A fitted model's guesses:

## CsBeUSe3 [Cmcm], V(U) defect
ML-r2SCAN+rVV10 with HSE06 band edges results
remark: further charges may be stable
transition level above valence band (0/-1): 0.49 eV

## titanium(IV) sulfite [P21/c], V(S) defect
ML-r2SCAN with HSE06 band edges results
remark: further charges may be stable
transition level above valence band (0/-1): 1.95 eV

## cadmium arsenate [P21/c], Pt(Cd) defect
ML-DD-RSH-CAM results
remark: further charges may be stable
transition level above valence band (0/-1): 5.12 eV

## beta-lutetium pyrosilicate, N(O) defect
ML-r2SCAN with HSE06 band edges results
remark: further charges may be stable
transition level above valence band (0/-1): 2.87 eV